Learned estimates of DFT results for materials that may not exist.

* face-centered cubic Pd, isolated Al solute atom: ML-DFT-r2SCAN solution energy relative to the elemental solute -2.68 eV